Machine-learning estimates, not calculations

Formula & Space group & Case & Theory & Migration barrier [eV] \\
\hline
zinc-blende ZnTe & - & Se diffusing interstitially, 2- charge state & ML-estimated r2SCAN & 1.16 \\
ZrSiO4 & I41/amd & C migration by the interstitial mechanism, zircon-type, charge +2 & ML-predicted r2SCAN & 1.73 \\
InP & F-43m & W migration by the interstitial mechanism, zinc-blende, charge +1 & ML-predicted r2SCAN & 1.07 \\
C54 titanium disilicide & - & vacancy-mediated Ta diffusion on the Si sublattice & ML-predicted r2SCAN & 1.77 \\